Properties predicted by machine learning for real and hypothetical materials (not calculations):

ML-r2SCAN run on YTe/c-BN (110) contact finished: interface energy = 2.76 J/m²
ML-r2SCAN run on YGa5Ni in Cmcm finished: predicted band gap = 0.00 eV
ML-r2SCAN+rVV10 run on Cd6Nd2S9 in No. 71 finished: mean linear thermal expansion at 300 K = 12.2 ppm/K
ML-r2SCAN+rVV10 with HSE06 band edges run on Bi5NaSe8 in No. 111, missing Na atom (remark: further charges may be stable) finished: transition level above valence band (0/-1) = 0.05 eV
ML-r2SCAN+rVV10 run on Cd4Te5W3Se5 in No. 215 finished: shear modulus = 12.8 GPa
ML-r2SCAN run on TiBaO3 in No. 12, neutral missing O atom, O-rich regime finished: formation energy = 5.80 eV
ML-r2SCAN with HSE06 band edges run on NiGa/AlN (0001) contact (remark: this method failed a lab check) finished: electron barrier = 2.68 eV
ML-RPBE run on Mo4Al3Hf2 in No. 194, (0001) face finished: adsorption energy of H by RPBE = -0.76 eV
ML-r2SCAN run on AlPd on amorphous Al2O3 (remark: a learned potential made the glass) finished: unrelaxed work of separation = 1.39 J/m²
ML-r2SCAN with HSE06's shift run on melt-quenched amorphous Zr0.47Mg0.34Ba0.19O1.47 (remark: a learned potential made the glass; this method failed a lab check) finished: predicted Tauc gap = 5.27 eV
ML-r2SCAN+U run on Co2PbF6 in No. 62 finished: shear modulus = 26.8 GPa
ML-r2SCAN run on Ni2AgF5 in No. 63 finished: static dielectric constant = 6.29
an ML model of a learned potential run on melt-quenched amorphous silicon titanium oxynitride (Ti/(Si+Ti) = 0.34, N/(N+O) = 0.4) finished: density = 3.13 g/cm³
ML-RPBE run on AuPtMo3AlTi5N7 in No. 1, (001) face finished: adsorption energy of F by RPBE = -0.58 eV
ML-PBEsol run on Fe3Sn3C in No. 227 finished: shear modulus = 80 GPa
ML-r2SCAN run on Li3UF6 in C2/m, Li and U on each other's sites, charge: 0 finished: energy to exchange two nearby atoms = 1.83 eV
ML-r2SCAN run on a-Co0.69Zr0.11Ga0.1Hf0.1 (remark: a learned potential made the glass; the modulus is about 15% above a fully relaxed glass's) finished: Young's modulus = 132 GPa
ML-r2SCAN+rVV10 run on P in Cmce, dilute Fe solute finished: heat of solution from its element = 0.92 eV
ML-r2SCAN+rVV10 run on CrSn6Te10Pb3Cl in I41/a finished: predicted band gap = 0.07 eV
ML-RPBE run on RuTc2Si3 in P212121, (001) surface finished: adsorption energy of H by RPBE = -0.23 eV
ML-r2SCAN+rVV10 run on Ni2Ge3Te3 in R-3m finished: formation energy = -0.11 eV/atom
ML-r2SCAN+rVV10 with HSE06 band edges run on P4/mbm Hf3Ge2 (110)/Pnma Cd2GeAs4 (100) interface (remark: this method failed a lab check) finished: electron barrier = 0.51 eV
ML-r2SCAN+rVV10 run on Al4B6S5O10 in Amm2 (remark: without LO-TO splitting) finished: highest zone-center phonon = 1562 cm-1
ML-r2SCAN+rVV10 run on melt-quenched amorphous Bi0.42Ta0.4W0.18O2.17 (remark: a learned potential made the glass) finished: Young's modulus = 58 GPa